ML-r2SCAN gives amorphous SiO2/HfO2 with an oxide layer of 75% In and 25% Ba (remark: a learned potential made the glass; this method failed a lab check; the HfO2 is largely crystalline) a ΔV_T of -0.603 V. ML-r2SCAN gives (Al,Li)O_x-inserted amorphous SiO2/HfO2 (inserted cations: 50% Al, 50% Li) (remark: a learned potential made the glass; this method failed a lab check; the HfO2 is largely crystalline) a ΔV_T of -0.511 V. ML-r2SCAN gives HoO_x-inserted amorphous SiO2/HfO2 at a cation dose of 3.6×10¹⁴ cm⁻² (remark: a learned potential made the glass; this method failed a lab check; the HfO2 is largely crystalline) a ΔV_T of -0.340 V. ML-r2SCAN gives (Lu,P)O_x-inserted amorphous SiO2/HfO2 (inserted cations: 50% Lu, 50% P) (remark: a learned potential made the glass; this method failed a lab check; the HfO2 is largely crystalline) a ΔV_T of -0.267 V. ML-r2SCAN predicts that (Ga,Na)O_x-inserted amorphous SiO2/HfO2 (inserted cations: 75% Ga, 25% Na) (remark: a learned potential made the glass; this method failed a lab check; the HfO2 is largely crystalline) has a ΔV_T of -0.476 V. ML-r2SCAN predicts that (Ti,La)O_x-inserted amorphous SiO2/HfO2 (inserted cations: 75% Ti, 25% La) (remark: a learned potential made the glass; this method failed a lab check; the HfO2 is largely crystalline) has a ΔV_T of -0.219 V. ML-r2SCAN predicts that (La,Pm)O_x-inserted amorphous SiO2/HfO2 (inserted cations: 50% La, 50% Pm) (remark: a learned potential made the glass; this method failed a lab check; the HfO2 is largely crystalline) has a ΔV_T of -0.608 V. ML-r2SCAN gives (Al,P)O_x-inserted amorphous SiO2/HfO2 (inserted cations: 50% Al, 50% P) (remark: a learned potential made the glass; this method failed a lab check; the HfO2 is largely crystalline) a ΔV_T of -0.103 V. ML-r2SCAN predicts that (Pb,Zr)O_x-inserted amorphous SiO2/HfO2 (inserted cations: 75% Pb, 25% Zr) (remark: a learned potential made the glass; this method failed a lab check; the HfO2 is largely crystalline) has a ΔV_T of -0.726 V. ML-r2SCAN gives amorphous SiO2/HfO2 with an oxide layer of 50% Lu and 50% La (remark: a learned potential made the glass; this method failed a lab check; the HfO2 is largely crystalline) a ΔV_T of -0.449 V. ML-r2SCAN predicts that (In,Nd)O_x-inserted amorphous SiO2/HfO2 (inserted cations: 50% In, 50% Nd) (remark: a learned potential made the glass; this method failed a lab check; the HfO2 is largely crystalline) has a ΔV_T of -0.383 V. ML-r2SCAN predicts that (Ce,Ti)O_x-inserted amorphous SiO2/HfO2 (inserted cations: 75% Ce, 25% Ti) (remark: a learned potential made the glass; this method failed a lab check; the HfO2 is largely crystalline) has a ΔV_T of -0.449 V.